{"formula": "tetragonal Ti5Se4(110)/cubic GaAs(110) contact", "xc": "ML-r2SCAN+rVV10 with HSE06 band edges", "remark": "this method failed a lab check", "electron barrier [eV]": 0.7}